Surrogate-model predictions

At the surrogate DFT-HSE06 level, the (Mn_{Zn}–F_{i}) defect complex in B4 zinc oxide (remark: shallow levels aren't counted) shows a (0/-1) thermodynamic transition level above the valence band edge of 1.74 eV.
At the surrogate DFT-HSE06 level, the (Mg_{Si}–Cr_{i}) defect complex in α-quartz silica in P3_221, no. 154 (remark: shallow levels aren't counted) shows a (+1/0) thermodynamic transition level above the valence band edge of 2.85 eV.
At the ML-DFT-HSE06 level, La on Hf's site next to interstitial O in HfO2 in Pca21 (remark: shallow levels aren't counted) shows a (+2/+1) thermodynamic transition level above the valence band edge of 0.61 eV.
At the estimated DFT-HSE06 level, Te on O's site next to Zn on Y's site in cubic Y2O3 in Ia-3 (remark: shallow levels aren't counted) shows a (+1/-1) thermodynamic transition level above the valence band edge of 2.15 eV.